Machine-learning estimates, not calculations

Formula; Method; Remark; Work of separation [J/m^2]
Mo5Ge3(100) (I4/mcm)/RuIn3(001) (P4_2/mnm) stack; ML-predicted r2SCAN+rVV10; this method failed a lab check: work of separation; 2.3
LaRh2(100) (Fd-3m)/YB2(11-20) (P6/mmm) stack; ML-predicted r2SCAN+rVV10; -; 3.1
MnPt(110) (P4/mmm)/Na2Te(111) (Fm-3m) stack; ML-predicted r2SCAN+rVV10; this method failed a lab check: work of separation; 0.7
P6/mmm CoSn(20-21) on Pm-3m MgAg(111); ML-predicted r2SCAN+rVV10; -; 2
Tl(0001) (P6_3/mmc)/GdAlO3(110) (Pnma) stack; ML-predicted r2SCAN+rVV10; this method failed a lab check: work of separation; 0.4
Im-3m Cr(111) on Im-3m Cs(111); ML-predicted r2SCAN+rVV10; -; 0.6
La(100) (Fm-3m)/MgF2(100) (P4_2/mnm) stack; ML-predicted r2SCAN+rVV10; this method failed a lab check: work of separation; 0.6
CuSbS2(100) (Pnma)/BiCuS2(100) (Pnma) stack; ML-predicted r2SCAN+rVV10; -; 0.7
Ta(111) (Im-3m)/Sr2Ge(100) (Pnma) stack; ML-predicted r2SCAN+rVV10; this method failed a lab check: work of separation; 1.7
I-42d CuGaS2(110) on F-43m ZnTe(110); ML-predicted r2SCAN+rVV10; -; 0.2
ZrTe(10-10) (P-6m2)/VB2(10-11) (P6/mmm) stack; ML-predicted r2SCAN+rVV10; -; 0.8
NaInSe2(10-14) (R-3m)/La2O2Te(102) (I4/mmm) stack; ML-predicted r2SCAN+rVV10; -; 0.7
Fm-3m PtSn2(110) on I41/amd HfSiO4(101); ML-predicted r2SCAN+rVV10; this method failed a lab check: work of separation; 0.9
RhTe(10-10) (P6_3/mmc)/LaSe(100) (Fm-3m) stack; ML-predicted r2SCAN+rVV10; -; 1.3
Cu2SnTe3(121) (Imm2)/SrSb2O6(10-11) (P-31m) stack; ML-predicted r2SCAN+rVV10; this method failed a lab check: work of separation; 0.6
AgLaOS(001) (P4/nmm)/BaZrO3(100) (Pm-3m) stack; ML-predicted r2SCAN+rVV10; -; 1.3
Cmcm ZrSi(010) on Pm-3m TlCl(110); ML-predicted r2SCAN+rVV10; this method failed a lab check: work of separation; 0.6
TaAs(001) (I4_1md)/Cu6Sn5(100) (C2/c) stack; ML-predicted r2SCAN+rVV10; -; 3.2
Bi2Se3(0001) (R-3m)/MgO2H2(0001) (P-3m1) stack; ML-predicted r2SCAN+rVV10; -; 0.2
Ru(0001) (P6_3/mmc)/TmOI(001) (P4/nmm) stack; ML-predicted r2SCAN+rVV10; this method failed a lab check: work of separation; 0.7
Ti5Te4(100) (I4/m)/NdMg2(110) (Fd-3m) stack; ML-predicted r2SCAN+rVV10; -; 1.1
Cu3Al(001) (Pmmn)/ZrN(100) (Fm-3m) stack; ML-predicted r2SCAN+rVV10; -; 2.1
Hf2Si(001) (I4/mcm)/ZrPtGe(001) (Pnma) stack; ML-predicted r2SCAN+rVV10; -; 4.1
Ir2Si(001) (Pnma)/CaCN2(11-20) (R-3m) stack; ML-predicted r2SCAN+rVV10; this method failed a lab check: work of separation; 1.1